Values estimated by a neural network for materials that may not exist:

1. Hf5AlSn3 [P63/mcm]: ML-DFT-r2SCAN 700–1350 nm absorption cross section per volume of a sphere in water in the small-particle limit 5.35 μm²/μm³
2. BaYIn2 [P4/mmm]: ML-DFT-r2SCAN 700–1350 nm absorption cross section per volume of a sphere in water in the small-particle limit 5.87 μm²/μm³
3. La2Al3Si2 [C2/m]: ML-DFT-r2SCAN 700–1350 nm absorption cross section per volume of a sphere in water in the small-particle limit 4.14 μm²/μm³
4. Ba2AlZn6Pd4Ru3 [Imm2]: ML-DFT-r2SCAN 700–1350 nm absorption cross section per volume of a sphere in water in the small-particle limit 5.31 μm²/μm³
5. AgCu4Al [P-3m1]: ML-DFT-r2SCAN 700–1350 nm absorption cross section per volume of a sphere in water in the small-particle limit 1.03 μm²/μm³
6. Ca2IrGe2 [C2/m]: ML-DFT-r2SCAN 700–1350 nm absorption cross section per volume of a sphere in water in the small-particle limit 7.21 μm²/μm³
7. Cr2Co3Ir3 [Fmmm]: ML-DFT-r2SCAN 700–1350 nm absorption cross section per volume of a sphere in water in the small-particle limit 2.95 μm²/μm³
8. Sr5Tl2Sb5F [Cmcm]: ML-r2SCAN+rVV10 700–1350 nm absorption cross section per volume of a sphere in water in the small-particle limit 2.49 μm²/μm³
9. LaCuPd4 [F-43m]: ML-DFT-r2SCAN 700–1350 nm absorption cross section per volume of a sphere in water in the small-particle limit 4.83 μm²/μm³
10. Sr2Zn11Fe42Cu12 [Pmm2]: ML-DFT-r2SCAN 700–1350 nm absorption cross section per volume of a sphere in water in the small-particle limit 4.72 μm²/μm³
11. LaAgZnAs2 [I-4m2]: ML-DFT-r2SCAN 700–1350 nm absorption cross section per volume of a sphere in water in the small-particle limit 2.83 μm²/μm³
12. Zn3Pd12Al [P4/mmm]: ML-DFT-r2SCAN 700–1350 nm absorption cross section per volume of a sphere in water in the small-particle limit 4.90 μm²/μm³
13. Ta2V18SnOs [R-3m]: ML-DFT-r2SCAN 700–1350 nm absorption cross section per volume of a sphere in water in the small-particle limit 3.44 μm²/μm³
14. Te2PPt9 [Pm]: ML-DFT-r2SCAN 700–1350 nm absorption cross section per volume of a sphere in water in the small-particle limit 4.03 μm²/μm³
15. La2Pt4GeSb3 [P-4m2]: ML-DFT-r2SCAN 700–1350 nm absorption cross section per volume of a sphere in water in the small-particle limit 7.34 μm²/μm³
16. PtCu2Al2 [I-42d]: ML-r2SCAN+rVV10 700–1350 nm absorption cross section per volume of a sphere in water in the small-particle limit 4.45 μm²/μm³
17. Ba9Al27Cu2N4 [P-43m]: ML-DFT-r2SCAN 700–1350 nm absorption cross section per volume of a sphere in water in the small-particle limit 4.20 μm²/μm³
18. Ta2Nb7Ga13Ir2 [P42/mnm]: ML-DFT-r2SCAN 700–1350 nm absorption cross section per volume of a sphere in water in the small-particle limit 4.35 μm²/μm³
19. Sm2Cu3In [Fmmm]: ML-DFT-r2SCAN 700–1350 nm absorption cross section per volume of a sphere in water in the small-particle limit 4.65 μm²/μm³
20. Ti8PtCu3 [Pbam]: ML-DFT-r2SCAN 700–1350 nm absorption cross section per volume of a sphere in water in the small-particle limit 3.91 μm²/μm³
21. LaCu5Ga2 [P4/mmm]: ML-DFT-r2SCAN 700–1350 nm absorption cross section per volume of a sphere in water in the small-particle limit 3.80 μm²/μm³
22. NiPt6Sn [P4/mmm]: ML-DFT-r2SCAN 700–1350 nm absorption cross section per volume of a sphere in water in the small-particle limit 3.49 μm²/μm³
23. Al2Fe2Rh [Immm]: ML-DFT-r2SCAN 700–1350 nm absorption cross section per volume of a sphere in water in the small-particle limit 5.39 μm²/μm³
24. LaPdAgIn [R3m]: ML-DFT-r2SCAN 700–1350 nm absorption cross section per volume of a sphere in water in the small-particle limit 7.01 μm²/μm³